hexagonal CdS(10-10) on CaHBr(001) by ML-r2SCAN+rVV10 (remark: this method failed a lab check) -> interface separation energy 0.22 J/m^2
tin diselenide (P63mc, no. 186), Sn self-interstitial, in the growth limit that most favours this defect by ML-r2SCAN with HSE06 band edges (remark: further charges may be stable) -> defect formation energy E^f for a mid-gap Fermi level -0.15 eV
Ca2VGe2MoRhO12 (P21/c, no. 14) by ML-r2SCAN+U -> effective mass of a hole (m*_h) 6.7 m₀
CrPd6S12 (Fm-3m) by ML-DFT (r2SCAN) -> bulk modulus K 85 GPa